Properties predicted by machine learning for known or invented materials:

Q: What does ML-r²SCAN with HSE06 band edges give for Br on S's site in Ca3SeS2 (space group P-3m1) (in the growth that favours it most) (remark: further charges may be stable)?
A: The formation energy for EF in the middle of the band gap is -1.2 eV.

Task: estimate the ML model of the study of a defect (r²SCAN+rVV10, against HSE06's band edges) result for an interstitial H atom (H_i) in Cu2Ge3Te2I4 (space group P-3m1) (remark: further charges may be stable).
Answer: energy of formation of the defect with the Fermi energy at the gap centre, in the growth limit that favours it 1.3 eV

Task: estimate the ML-r²SCAN+rVV10 with HSE06 band edges result for P on Sn's site in ZnSnP2 (space group I-42d) (in the growth that favours it most) (remark: further charges may be stable).
Answer: formation energy for EF in the middle of the band gap 1.1 eV

Task: estimate the ML-r²SCAN+rVV10 with HSE06 band edges result for a F atom occupying an O lattice site (F_O) in alphaII-VO(PO4) (in the growth that favours it most) (remark: further charges may be stable).
Answer: formation energy for EF in the middle of the band gap -0.3 eV